# Approximate values from a learned model for known or invented materials (not calculations)

amorphous SiO2/HfO2 with an oxide layer of 75% Zr and 25% Sn by ML-r²SCAN (remark: a learned potential made the glass; this method failed a lab check; the HfO2 is largely crystalline) → threshold voltage shift -0.14 V